{"formula": "interface between crystalline Mo3Ta and a-Al2O3", "xc": "ML-DFT (r2SCAN)", "remark": "a learned potential made the glass", "unrelaxed work of adhesion [J/m^2]": 2.44}
{"formula": "interface between Au3Cd and a-ZrO2", "xc": "ML-DFT (r2SCAN)", "remark": "a learned potential made the glass", "unrelaxed work of adhesion [J/m^2]": 0.70}
{"formula": "interface between crystalline W3TaN4 and a-HfO2, with 7 interfacial O atoms per nm²", "xc": "ML-DFT (r2SCAN)", "remark": "a learned potential made the glass", "unrelaxed work of adhesion [J/m^2]": 4.09}
{"formula": "interface between crystalline Cr3Al and a-Al2O3, with 4.5 interfacial O atoms per nm²", "xc": "ML-DFT (r2SCAN)", "remark": "a learned potential made the glass", "unrelaxed work of adhesion [J/m^2]": 1.83}
{"formula": "interface between crystalline MoWC2 and a-SiO2", "xc": "ML-DFT (r2SCAN)", "remark": "a learned potential made the glass", "unrelaxed work of adhesion [J/m^2]": 0.56}
{"formula": "interface between crystalline HfAg and a-ZrO2, with 2 interfacial O atoms per nm²", "xc": "ML-DFT (r2SCAN)", "remark": "a learned potential made the glass", "unrelaxed work of adhesion [J/m^2]": 3.91}
{"formula": "interface between Ag3Zr and a-Al2O3", "xc": "ML-DFT (r2SCAN)", "remark": "a learned potential made the glass", "unrelaxed work of adhesion [J/m^2]": 0.94}
{"formula": "Mg3Ti on amorphous Al2O3 with 4.5 O/nm² between them", "xc": "ML-DFT (r2SCAN)", "remark": "a learned potential made the glass", "unrelaxed work of adhesion [J/m^2]": 2.46}
{"formula": "interface between AlSi and a-SiO2", "xc": "ML-DFT (r2SCAN)", "remark": "a learned potential made the glass", "unrelaxed work of adhesion [J/m^2]": 1.12}
{"formula": "interface between BiGa and a-HfO2", "xc": "ML-DFT (r2SCAN)", "remark": "a learned potential made the glass", "unrelaxed work of adhesion [J/m^2]": 0.53}
{"formula": "Ta3Ag on amorphous HfO2 with 4.5 O/nm² between them", "xc": "ML-DFT (r2SCAN)", "remark": "a learned potential made the glass", "unrelaxed work of adhesion [J/m^2]": 3.01}
{"formula": "crystalline MoAlN2 on amorphous HfO2", "xc": "ML-DFT (r2SCAN)", "remark": "a learned potential made the glass", "unrelaxed work of adhesion [J/m^2]": 2.70}
{"formula": "interface between Al3Y and a-HfSiO4", "xc": "ML-DFT (r2SCAN)", "remark": "a learned potential made the glass", "unrelaxed work of adhesion [J/m^2]": 1.59}
{"formula": "crystalline AlCr on amorphous Al2O3", "xc": "ML-DFT (r2SCAN)", "remark": "a learned potential made the glass", "unrelaxed work of adhesion [J/m^2]": 2.00}
{"formula": "crystalline Zr3TaN4 on amorphous ZrO2", "xc": "ML-DFT (r2SCAN)", "remark": "a learned potential made the glass", "unrelaxed work of adhesion [J/m^2]": 1.98}
{"formula": "interface between Nb3Zr and a-Al2O3, with 2 interfacial O atoms per nm²", "xc": "ML-DFT (r2SCAN)", "remark": "a learned potential made the glass", "unrelaxed work of adhesion [J/m^2]": 2.85}